Predictions of a model fitted to DFT for possibly hypothetical materials (not simulated directly).

the bismuth thallium tantalum oxide BiTlTa2O8 (P-1) was studied in ML-r2SCAN, where its εs equals 47.8.
Within ML-r2SCAN+rVV10, a (103)-oriented surface of beryllium zinc telluride BeZn4Te5 (I-4) is found to have an ionization potential of 5.40 eV.
A V_Nb center in sodium niobium sulfide NaNbS6 (Cmcm) was studied in ML-HSE06 (remark: further charges may be stable), where its E(0/-) - E_VBM equals 0.73 eV.
Within ML-r2SCAN, intermetallic Ta3Pd (P4/mmm) is found to have a compression modulus of 214 GPa.